Values estimated by a neural network for materials that may not exist (not first-principles results)

- AgHg2AlTe4 in Pmn21, absolute temperature 300 K: ML-r2SCAN+rVV10 isotopically pure lattice thermal conductivity 0.5 W/(m K)
- NbZn in I41/amd, (103) slab: ML-DFT-r2SCAN work function 4.2 eV
- amorphous La-Si-Mg-O (cation ratio La:Si:Mg = 54:37:9): ML-r2SCAN+rVV10 (remark: a learned potential made the glass) Young's modulus 81 GPa
- cubic SrTiO3(100) covered by cubic Mg2Ge(111): ML-r2SCAN+rVV10 with HSE06 band edges valence offset (film less substrate) 3.3 eV